Formula & Symmetry & Functional & Wavelength (dip in reflectance) [nm] \\
\hline
La$_6$Pt$_5$ & C2/m, monoclinic & ML-DFT-r2SCAN & 456 \\
Ti3Zn3Cu2 & Pm & ML-DFT-r2SCAN & 433 \\
Mg2Ga2Fe4BiAu4 & P63/mmc & ML-DFT-r2SCAN & 508 \\
Ca$_2$Cu$_3$Si$_5$ & Ibam, orthorhombic & ML-DFT-r2SCAN & 626 \\
Sb$_7$Ca$_6$ & R-3m, rhombohedral & ML-DFT-r2SCAN & 499 \\
MnFeRuSn & F-43m & ML-DFT-r2SCAN & 493 \\
Ca14TaIn49Ga8 & P-1 & ML-DFT-r2SCAN & 530 \\
Ga$_2$SiCoRh$_2$Hg$_2$ & P-4m2, tetragonal & ML-DFT-r2SCAN & 484 \\
GdMgCuAu & I4/mmm, tetragonal & ML-DFT-r2SCAN & 439 \\
In$_4$CaMg$_3$ & Pmmm, orthorhombic & ML-DFT-r2SCAN & 531 \\
Fe$_2$Al$_2$Si & Pmmn, orthorhombic & ML-DFT-r2SCAN & 463 \\
Sc2MgGa3 & Cmmm & ML-DFT-r2SCAN & 568 \\
Sc$_3$Pt$_2$Rh & P4/mmm, tetragonal & ML-DFT-r2SCAN & 423 \\
Ni$_3$Ir & P2/m, monoclinic & ML-DFT-r2SCAN & 493 \\
AgZr2Zn & P4mm & ML-DFT-r2SCAN & 547 \\
Ba$_3$InW$_2$O$_9$ & P-3m1, trigonal & ML-DFT-r2SCAN & 605 \\
Zr$_6$ZnTe$_2$ & P-62m, hexagonal & ML-DFT-r2SCAN & 443 \\
Ti$_3$Ta$_5$ & P-4m2, tetragonal & ML-DFT-r2SCAN & 491 \\
HfZr6Cu4Sb2Pt2 & F-43m & ML-DFT-r2SCAN & 494 \\
Ti$_5$Rh$_6$Ag & Immm, orthorhombic & ML-DFT-r2SCAN & 581 \\
SrMg$_6$Ag$_6$ & Immm, orthorhombic & ML-DFT-r2SCAN & 448 \\
Cu$_2$TeIn & P4mm, tetragonal & ML-DFT-r2SCAN & 549 \\
Au$_2$ZnIn$_2$ & P-3m1, trigonal & ML-DFT-r2SCAN & 683 \\
Au$_3$Sn$_2$Sb & C2/c, monoclinic & ML-DFT-r2SCAN & 518 \\